formula  space group  system  theory  remark  result
ErAu on Si(111), with segregated Li  -  -  ML-r2SCAN with HSE06 band edges  this method failed a lab check; 4f levels left out  n-type barrier height 0.3 eV
Ca2TiO4  Fddd, no. 70  -  ML-r²SCAN  without LO-TO splitting  ω_max(Γ) 806 1/cm
As0.34Sb0.22Te0.28Se0.16 glass  -  -  ML-r2SCAN+D3  a learned potential made the glass  formation energy E_f 0.0 eV/atom
AlSb (aluminum antimonide)  P63mc, no. 186  Al self-interstitial  ML-DD-RSH-CAM  further charges may be stable  (+/0) charge transition level above the VBM 1.7 eV
Sr6Au3In  P21/m, no. 11  neutral In vacancy, In-rich  ML-r²SCAN  -  defect formation enthalpy ΔHf 1.1 eV
SrLi2ZrCl8  P-1, no. 2  -  ML-r2SCAN+rVV10  -  electron effective mass m* 5 mₑ
amorphous Zr55Ir42In3  -  -  ML-r²SCAN  a learned potential made the glass  density ρ 11.3 g/cc
In2SiSe  F-43m, no. 216  temperature: 300  ML-r²SCAN  -  isotopically pure average lattice thermal conductivity at room temperature (r2SCAN, BTE) 10 W m-1 K-1